Throughout this document, values are a machine-learned model's estimates of what the named functional would produce, not calculations or measurements. Some random noise has been added.

System: Si containing interstitial zirconium attached to a vacant site bordered by two Al in substitutional positions (remark: all defects neutral); functional: surrogate HSE06; stepwise interstitial binding energy: 2.14 eV.
For an extra fluorine atom between lattice sites where VSi2 meets Ge(111) (remark: an idealized interface), the surrogate r2SCAN interface segregation energy is -1.08 eV.
The surrogate HSE06 number for the association energy (isolated defects minus complex) for neutral defects of Au on Si's site next to Pt on Ge's site in zinc-blende SiGe (F-43m, an ordered alloy) is 0.1 eV.
Modelling a film of Li(110) on N-terminated ε-Fe2N-structured Ta2N(-12-11) with 2.0 sulfur atoms per square nanometre at the interface (remark: not checked against measurements) with surrogate r2SCAN, one finds that the work of separation after relaxation is about 2.1 J m⁻².
Turning to Zr-terminated aluminium diboride-structured ZrB2(0001) coated with Sr(001), with 11.5 atoms/nm² of magnesium at the boundary (remark: this method has passed no lab check, and failed one on pairs that react), the surrogate r²SCAN+rVV10 relaxed interfacial work of separation amounts to 1.21 J m⁻².
